{"compound": "Nb2Cu3Zn", "space_group": "No. 194", "method": "ML-r2SCAN", "plasma frequency ωp [eV]": 3.8}
{"compound": "Mg2TaIn4Sn", "space_group": "No. 139", "method": "ML-r2SCAN", "plasma frequency ωp [eV]": 4.7}
{"compound": "Zr2Ni10Ag3Pd18", "space_group": "No. 166", "method": "ML-r2SCAN", "unscreened plasma frequency ωp from the r²SCAN functional [eV]": 3.4}
{"compound": "MnIrO4", "space_group": "No. 8", "method": "ML-r2SCAN+U", "plasma frequency ωp [eV]": 1.2}
{"compound": "Ba5NiIn2", "space_group": "Pbam", "method": "ML-r2SCAN", "plasma frequency ωp [eV]": 1.6}
{"compound": "Mg5Zn2", "space_group": "Ibam", "method": "ML-r2SCAN", "plasma frequency ωp [eV]": 6.0}
{"compound": "Sc16Al3ZnPt4", "space_group": "No. 216", "method": "ML-r2SCAN", "plasma frequency ωp [eV]": 1.1}
{"compound": "Ce16Mn3VN20", "space_group": "No. 87", "method": "ML-r2SCAN", "plasma frequency ωp [eV]": 1.2}